| Formula | Theory | Remark | Static dielectric constant |
|---|---|---|---|
| glassy HfO$_{2}$-TiO$_{2}$-ZrO$_{2}$ (21 mol% TiO$_{2}$ and 20 mol% ZrO$_{2}$, balance HfO$_{2}$) | ML-r²SCAN | a learned potential made the glass | 21.8 |
| amorphous (SnO$_2$)$_{0.56}$(GeO$_2$)$_{0.25}$(Ga$_2$O$_3$)$_{0.125}$(In$_2$O$_3$)$_{0.065}$ | ML-r²SCAN | a learned potential made the glass | 13.0 |
| amorphous As39Ge17Te44 | ML-r²SCAN | a learned potential made the glass | 20.6 |
| amorphous (HfO$_2$)$_{0.61}$(ZrO$_2$)$_{0.257}$(Al$_2$O$_3$)$_{0.07}$(GeO$_2$)$_{0.064}$ | ML-r²SCAN | a learned potential made the glass | 18.3 |
| amorphous (SiO$_2$)$_{0.58}$(GeO$_2$)$_{0.33}$(ZrO$_2$)$_{0.09}$ | ML-r²SCAN | a learned potential made the glass | 5.03 |
| amorphous (Ta$_2$O$_5$)$_{0.282}$(ZrO$_2$)$_{0.436}$(GeO$_2$)$_{0.282}$ | ML-r²SCAN | a learned potential made the glass | 16.4 |
| amorphous (Bi$_2$O$_3$)$_{0.282}$(SiO$_2$)$_{0.449}$(TiO$_2$)$_{0.269}$ | ML-r²SCAN | a learned potential made the glass | 17.2 |
| amorphous La$_{0.6}$Mg$_{0.4}$O$_{0.558}$N$_{0.495}$ | ML-r²SCAN | a learned potential made the glass | 24.8 |